Estimates for ideal, clean interfaces

cubic Xe(111) covered by NaCl-type InTe(111)
functional: ML-estimated r2SCAN+rVV10
remark: this method failed a lab check: work of separation
work per unit area to separate the interface into two free surfaces: 0.2 J/m²

B2 ThTe(111) covered by cubic Fe₄N(111)
functional: ML-estimated r2SCAN+rVV10
work per unit area to separate the interface into two free surfaces: 3 J/m²

α-GaF₃(0001) covered by cubic TaIr₃(111)
functional: ML-estimated r2SCAN+rVV10
remark: this method failed a lab check: work of separation
work per unit area to separate the interface into two free surfaces: 1.9 J/m²

P63/mmc NiSb(0001) on P63/mmc MoSe2(0001)
functional: ML-estimated r2SCAN+rVV10
remark: this method failed a lab check: work of separation
work per unit area to separate the interface into two free surfaces: 1.3 J/m²

Pm-3m HfRu(110) on P63/mmc SrAgP(10-10)
functional: ML-estimated r2SCAN+rVV10
remark: this method failed a lab check: work of separation
work per unit area to separate the interface into two free surfaces: 1.7 J/m²

cubic TbNiSb(110) covered by α-Ta(100)
functional: ML-estimated r2SCAN+rVV10
remark: this method failed a lab check: work of separation
work per unit area to separate the interface into two free surfaces: 3.1 J/m²

chalcopyrite AgGaTe₂(110) covered by high-temperature BaSiO₃(001)
functional: ML-estimated r2SCAN+rVV10
work per unit area to separate the interface into two free surfaces: 0.4 J/m²

cubic Yb(111) covered by body-centered cubic Li(110)
functional: ML-estimated r2SCAN+rVV10
work per unit area to separate the interface into two free surfaces: 1.3 J/m²

cubic ZrB₁₂(110) covered by cubic Cu₃Au(110)
functional: ML-estimated r2SCAN+rVV10
work per unit area to separate the interface into two free surfaces: 3.6 J/m²

hexagonal K₃As(0001) covered by monoclinic MoO₂(010)
functional: ML-estimated r2SCAN+rVV10
remark: this method failed a lab check: work of separation
work per unit area to separate the interface into two free surfaces: 1.1 J/m²

I4/m Nb5Te4(100) on I-42m Zr3GeO8(101)
functional: ML-estimated r2SCAN+rVV10
remark: this method failed a lab check: work of separation
work per unit area to separate the interface into two free surfaces: 0.8 J/m²

V(110)/PdSi(111) interface
functional: ML-estimated r2SCAN+rVV10
remark: this method has passed no lab check, and failed one on pairs that react
reversible work per unit area to separate the interface into two free surfaces: 4.1 J/m²

emplectite BiCuS₂(100) covered by orthorhombic BaZnOS(011)
functional: ML-estimated r2SCAN+rVV10
work per unit area to separate the interface into two free surfaces: 0.8 J/m²

tetragonal Mo₃B₂(201) covered by body-centered cubic V(110)
functional: ML-estimated r2SCAN+rVV10
work per unit area to separate the interface into two free surfaces: 5.9 J/m²

Fd-3m LaPt2(100) on Fm-3m HoTe(100)
functional: ML-estimated r2SCAN+rVV10
work per unit area to separate the interface into two free surfaces: 1.9 J/m²

pyrochlore Bi₂Ir₂O₇(111) covered by face-centered cubic Ag(111)
functional: ML-estimated r2SCAN+rVV10
work per unit area to separate the interface into two free surfaces: 1.3 J/m²

trigonal CaMg₂As₂(101̄1) covered by monoclinic Ta₂Te₃(201̄)
functional: ML-estimated r2SCAN+rVV10
remark: this method failed a lab check: work of separation
work per unit area to separate the interface into two free surfaces: 0.4 J/m²

tetragonal Bi₂O₂Te(112) covered by hexagonal Pt₂Ge(101̄0)
functional: ML-estimated r2SCAN+rVV10
remark: this method failed a lab check: work of separation
work per unit area to separate the interface into two free surfaces: 1.5 J/m²

hexagonal WC(101̄0) covered by hexagonal BaAg₅(101̄0)
functional: ML-estimated r2SCAN+rVV10
work per unit area to separate the interface into two free surfaces: 2.2 J/m²

tetragonal KAlF₄(001) covered by cubic RbI(100)
functional: ML-estimated r2SCAN+rVV10
work per unit area to separate the interface into two free surfaces: 0.2 J/m²

tetragonal AgGaS₂(101) covered by cubic FeRh(100)
functional: ML-estimated r2SCAN+rVV10
remark: this method failed a lab check: work of separation
work per unit area to separate the interface into two free surfaces: 2.6 J/m²

tetragonal CuGaS₂(110) covered by tetragonal CoSn₂(101)
functional: ML-estimated r2SCAN+rVV10
remark: this method failed a lab check: work of separation
work per unit area to separate the interface into two free surfaces: 0.9 J/m²

tetragonal Nb₃Si₂(110) covered by orthorhombic NiSi(001)
functional: ML-estimated r2SCAN+rVV10
work per unit area to separate the interface into two free surfaces: 4.2 J/m²

Cmcm ZrSi2(010) on Cmcm Sr3Sn2O7(100)
functional: ML-estimated r2SCAN+rVV10
remark: this method failed a lab check: work of separation
work per unit area to separate the interface into two free surfaces: 1.2 J/m²

P4/mmm CuAu(110) on P6/mmm ZrB2(11-20)
functional: ML-estimated r2SCAN+rVV10
work per unit area to separate the interface into two free surfaces: 3.3 J/m²

Fm-3m PaN(100) on P-43m Cu3TaS4(100)
functional: ML-estimated r2SCAN+rVV10
remark: this method failed a lab check: work of separation
work per unit area to separate the interface into two free surfaces: 1.7 J/m²

Mg(0001) on ZnWO4(010) (wolframite structure)
functional: ML-estimated r2SCAN+rVV10
remark: this method failed a lab check: a work of adhesion's change between two substrates
reversible work per unit area to separate the interface into two free surfaces: 1.1 J/m²

rhombohedral LaAlO₃(112̄0) covered by tetragonal CdZnTe₂(100) [zincblende (110)]
functional: ML-estimated r2SCAN+rVV10
work per unit area to separate the interface into two free surfaces: 0.6 J/m²

anosovite-type Ta₃N₅(001) covered by face-centered cubic Rh(111)
functional: ML-estimated r2SCAN+rVV10
remark: this method failed a lab check: work of separation
work per unit area to separate the interface into two free surfaces: 2.5 J/m²

hexagonal WC(101̄0) covered by orthorhombic Hf₃AlN(021)
functional: ML-estimated r2SCAN+rVV10
work per unit area to separate the interface into two free surfaces: 5 J/m²

orthorhombic CdP₂(100) covered by hexagonal YB₂(112̄0)
functional: ML-estimated r2SCAN+rVV10
remark: this method failed a lab check: work of separation
work per unit area to separate the interface into two free surfaces: 1.5 J/m²

Ta(110)/HfSi₂(111) interface
functional: ML-estimated r2SCAN+rVV10
remark: this method has passed no lab check, and failed one on pairs that react
reversible work per unit area to separate the interface into two free surfaces: 4.2 J/m²